Surrogate-model predictions

According to ML-predicted r²SCAN, Si-vacancy-assisted migration of Si-site Ni in 3C-carborundum (doubly positive) has a migration barrier of 5.59 eV.